According to ML-DFT (r2SCAN), Rb₃ZnO(PO₄) (#8) (remark: without LO-TO splitting) has an ω_max(Γ) of 1059 1/cm.

At the ML-r2SCANh level, Ba₃SnO₅ (#140) (remark: without LO-TO splitting) shows an ω_max(Γ) of 710 1/cm.

At the ML-DFT (r2SCAN) level, Lu₂GeC₂N₄O₃ (#6) (remark: without LO-TO splitting) shows an ω_max(Γ) of 2295 1/cm.

According to ML-DFT (r2SCAN), TaIn₂GeO₄ (#29) (remark: without LO-TO splitting) has an ω_max(Γ) of 746 1/cm.

At the ML-DFT (r2SCAN) level, SrTl₂B₂As₁₂H₂₀ (#36) (remark: without LO-TO splitting) shows an ω_max(Γ) of 2746 1/cm.

At the ML-r2SCANh level, SrTa₂V₂O₁₁ (#9) (remark: without LO-TO splitting) shows an ω_max(Γ) of 1046 1/cm.

According to ML-DFT (r2SCAN), Pd₄Se (#114) (remark: without LO-TO splitting) has an ω_max(Γ) of 222 1/cm.

At the ML-r2SCAN+rVV10 level, Ba6SiSn2Sb4As10 (C2/m) (remark: without LO-TO splitting) shows an ω_max(Γ) of 356 1/cm.

At the ML-r2SCAN+rVV10 level, La₄SbAs₂S₄N (#2) (remark: without LO-TO splitting) shows an ω_max(Γ) of 526 1/cm.

According to ML-DFT (r2SCAN), Ba2TaMnClO5 (Cc) (remark: without LO-TO splitting) has an ω_max(Γ) of 788 1/cm.

At the ML-DFT (r2SCAN) level, CdScO(AsO₄) (#15) (remark: without LO-TO splitting) shows an ω_max(Γ) of 866 1/cm.

At the ML-DFT (r2SCAN) level, samarium pyrogermanate (#1) (remark: without LO-TO splitting) shows an ω_max(Γ) of 856 1/cm.